# Surrogate-model predictions for possibly hypothetical materials (not calculations)

We ran ML-HSE06 on a learned potential's paths on Pt migration by the interstitial mechanism in PtCOCl2 in P42/m (charge: 2, path: the easiest) and found that its migration energy barrier is 0.82 eV. When Va_W migration in NbW7 in Im-3m, No. 229 (path: the easiest) is calculated with ML-r²SCAN on a learned potential's paths, the migration energy barrier is 2.33 eV. When Va_Co migration in CuCo2O3 in R3m, No. 160 (ion charge: 2, path: the easiest) is calculated with ML-r²SCAN+U on a learned potential's paths, the migration energy barrier is 0.87 eV. When Ni_i diffusion in NiHf2O5 in Cmcm, No. 63 (ion charge: 1, path: the easiest) is calculated with ML-r²SCAN on a learned potential's paths, the migration energy barrier is 1.29 eV.